Estimated by a model fitted to DFT

When Pnma SrHfO3(010) on P-3m1 CaZn2As2(10-11) is calculated with ML-predicted r2SCAN+rVV10, the ideal work of separation is 1 J m-2.
We ran ML-predicted r2SCAN+rVV10 on a B2 LiTl(111)/monoclinic MoO2(010) stack and found that its ideal work of separation is 1.4 J m-2.
We ran ML-predicted r2SCAN+rVV10 on a cubic CdTe(111)B/orthorhombic KO(111) stack and found that its ideal work of separation is 0.7 J m-2.
When a cubic TaN(100)/cubic LaZn(110) stack is calculated with ML-predicted r2SCAN+rVV10, the ideal work of separation is 2.2 J m-2.
We ran ML-predicted r2SCAN+rVV10 on a hexagonal Tc(0001)/hexagonal Zr(0001) stack and found that its ideal work of separation is 4.6 J m-2.
When a β-Co(100)/tetragonal XeIF7(001) stack is calculated with ML-predicted r2SCAN+rVV10 (remark: this method failed a lab check: work of separation), the ideal work of separation is 0.4 J m-2.
When a tetragonal Ga2AsP(001) [zincblende (100)]/cubic LiCl(100) stack is calculated with ML-predicted r2SCAN+rVV10, the ideal work of separation is 0.2 J m-2.
When a cubic PdCu3(111)/hexagonal Ru7B3(10-10) stack is calculated with ML-predicted r2SCAN+rVV10, the ideal work of separation is 3.8 J m-2.
When an orthorhombic FeSe2(001)/tetragonal CdAs2(110) stack is calculated with ML-predicted r2SCAN+rVV10, the ideal work of separation is 0.9 J m-2.
When a hexagonal Ta2GaC(0001)/rhombohedral CuInO2(11-20) stack is calculated with ML-predicted r2SCAN+rVV10 (remark: this method failed a lab check: work of separation), the ideal work of separation is 3.2 J m-2.
When a cubic TiC(100)/face-centered cubic Au(111) stack is calculated with ML-predicted r2SCAN+rVV10, the ideal work of separation is 1.7 J m-2.
When R-3m PdCoO2(0001) on Pmn21 TaIrTe4(001) is calculated with ML-predicted r2SCAN+rVV10, the ideal work of separation is 2.3 J m-2.
We ran ML-predicted r2SCAN+rVV10 on a tetragonal CrO2(110)/tetragonal VNi3(101) stack and found that its ideal work of separation is 4 J m-2.
We ran ML-predicted r2SCAN+rVV10 on a cubic ZrN(100)/CsCl-type HoRh(110) stack and found that its ideal work of separation is 2.3 J m-2.
We ran ML-predicted r2SCAN+rVV10 on a body-centered cubic W(111)/cubic ZrB12(100) stack and found that its ideal work of separation is 5 J m-2.
When Fm-3m Ar(110) on F-43m BP(110) is calculated with ML-predicted r2SCAN+rVV10, the ideal work of separation is 0.1 J m-2.
When a hexagonal TaSi2(10-10)/orthorhombic CaZrO3(001) stack is calculated with ML-predicted r2SCAN+rVV10 (remark: this method failed a lab check: work of separation), the ideal work of separation is 2 J m-2.
When a MgCu2-type HfMo2(110)/cubic Ir(100) stack is calculated with ML-predicted r2SCAN+rVV10, the ideal work of separation is 6.1 J m-2.
When a PbFCl-type NdSF(001)/GaSe(0001) [P6_3/mmc] stack is calculated with ML-predicted r2SCAN+rVV10, the ideal work of separation is 0.2 J m-2.
We ran ML-predicted r2SCAN+rVV10 on a cubic CsF(100)/rhombohedral LiNbO3(11-20) stack and found that its ideal work of separation is 0.6 J m-2.
We ran ML-predicted r2SCAN+rVV10 on a tetragonal CuAu(110)/cubic TiN(100) stack and found that its ideal work of separation is 1.6 J m-2.
We ran ML-predicted r2SCAN+rVV10 on Ag(001) on TaC(110) (rock salt structure) (remark: this method has passed no lab check, and failed one on pairs that react) and found that its ideal work of separation is 2.5 J m-2.
When Ba(110) bonded to OsB2(210) is calculated with ML-predicted r2SCAN+rVV10 (remark: this method has passed no lab check, and failed one on pairs that react), the ideal work of separation is 2.1 J m-2.
We ran ML-predicted r2SCAN+rVV10 on a B1 MgO(100)/anti-K2NiF4-type Ca4Bi2O(001) stack and found that its ideal work of separation is 0.5 J m-2.